{"compound": "aragonite-type LaBO₃(100)/half-Heusler ZrCoBi(110) interface", "method": "ML-r2SCAN+rVV10", "remark": "this method failed a lab check", "work of separation [J m⁻²]": 1.55}
{"compound": "trigonal Si₃N₄(101̄0)/monoclinic TaON(100) interface", "method": "ML-r2SCAN+rVV10", "remark": "this method failed a lab check", "work of separation [J m⁻²]": 2.64}
{"compound": "orthorhombic Ca₃VN₃(001)/trigonal Si₃N₄(101̄0) interface", "method": "ML-r2SCAN+rVV10", "remark": "this method failed a lab check", "work of separation [J m⁻²]": 2.89}
{"compound": "monoclinic XeF₄(100)/tetragonal AlInP₂(100) [zincblende (110)] interface", "method": "ML-r2SCAN+rVV10", "remark": "this method failed a lab check", "work of separation [J m⁻²]": 3.78}
{"compound": "P-3m1 MgI2(0001) on Pm-3m Ti3AlC(100)", "method": "ML-r2SCAN+rVV10", "remark": "this method failed a lab check", "work of separation [J m⁻²]": 0.46}
{"compound": "orthorhombic ZrPtGe(001)/cubic Cu₃Au(111) interface", "method": "ML-r2SCAN+rVV10", "remark": "this method failed a lab check", "work of separation [J m⁻²]": 3.03}
{"compound": "I41/amd Sn(100) on C2/m MgV2O6(201)", "method": "ML-r2SCAN+rVV10", "remark": "this method failed a lab check", "work of separation [J m⁻²]": 0.46}
{"compound": "body-centered tetragonal In(110)/fluorite-type NiSi₂(111) interface, coincidence cell 3", "method": "ML-r2SCAN+rVV10", "remark": "this method failed a lab check", "work of separation [J m⁻²]": 1.41}
{"compound": "Pnma SrSnO3(010) on P-3m1 BaMg2P2(0001)", "method": "ML-r2SCAN+rVV10", "remark": "this method failed a lab check", "work of separation [J m⁻²]": 2.27}
{"compound": "F-43m BAs(110) on P42/mnm MgSb2O6(001), fit 3", "method": "ML-r2SCAN+rVV10", "remark": "this method failed a lab check", "work of separation [J m⁻²]": 2.73}
{"compound": "SnSe(100) [Pnma]/orthorhombic GeSe(100) interface", "method": "ML-r2SCAN+rVV10", "remark": "this method failed a lab check", "work of separation [J m⁻²]": 0.43}
{"compound": "Fm-3m Ag(111) on Cmcm ZrSi2(010)", "method": "ML-r2SCAN+rVV10", "remark": "this method failed a lab check", "work of separation [J m⁻²]": 2.40}